# Learned estimates of DFT results for possibly hypothetical materials

| crystal | space group | functional | CBM effective mass [m0] |
|---|---|---|---|
| Zn2HfO4 | P4_122 | ML-r2SCAN | 0.36 |
| Ba3B10As4Se13 | P-1 | ML-r2SCAN+rVV10 | 1.12 |
| Dy3Cu3Sb4 | I-43d | ML-r2SCAN | 0.260 |
| Sn2H2BrClO2 | Fd-3m | ML-r2SCAN | 0.48 |
| Sr3AlSb3 | Cmce | ML-r2SCAN+rVV10 | 0.47 |
| TiAuTl | F-43m | ML-r2SCAN | 0.89 |
| Tl9O2F14 | P1 | ML-r2SCAN+rVV10 | 2.56 |
| AmIrO4 | P21/c | ML-HSE06 | 2.29 |
| Sr4P2O9 | F23 | ML-r2SCAN | 0.50 |
| ordered BaTe0.75S0.25 | Pmmm | ML-r2SCAN+rVV10 | 0.41 |
| K2ThF6 | P-62m | ML-r2SCAN | 6.3 |
| MgCrRhS4 | Imma | ML-r2SCAN | 0.63 |
| LaAuO3 | Pbcm | ML-r2SCAN | 3.3 |
| RbNbOI4 | C2 | ML-r2SCAN | 1.67 |
| CsNa4VCu2MoSe9 | P1 | ML-r2SCAN | 4.9 |
| Cs2CeScSe4 | P2/m | ML-r2SCAN+rVV10 | 0.77 |